Rough figures, taken from calculations and perturbed at random

When Zr diffusing interstitially in rhombohedral YOF (R3̄m) (rhombohedral, 2+ charge state, unpaired electrons: 2) is calculated with approximate hybrid DFT (HSE06) (remark: In r2SCAN the search met a form with two or more host atoms on other elements' sites, 4.4 eV under the path's top; If the spin changes on the way, to 0 unpaired electrons, the barrier in r2SCAN could be as low as 4.44 eV; If the spin changes on the way, to 0 unpaired electrons, the barrier in HSE06 could be as low as 4.43 eV), the (0 0 1) in-plane migration barrier is 4.36 eV.
When Sb migration by the interstitial mechanism in SiGe (F-43m) (ordered zinc-blende, charge -1) is calculated with approximate DFT (r2SCAN), the (1 1̄ 1̄) in-plane migration barrier is 0.95 eV.